# Learned estimates of DFT results for real and hypothetical materials (not simulated directly)

Bi₂ZrO₅ (space group Cmc2₁, #36); ML-r2SCAN meta-GGA; largest shear d: 44 pC/N
BaCaMo₂O₈ (space group I4̄m2, #119); ML-r2SCAN meta-GGA; largest shear d: 4.4 pC/N
ordered Mg₀.₂₅Zn₀.₇₅O (space group P4̄3m, #215); ML-r2SCAN meta-GGA; largest shear d: 10.7 pC/N
BaMgCoF₇ (space group Cc, #9); ML-r2SCAN+U and HSE06; largest shear d: 7.6 pC/N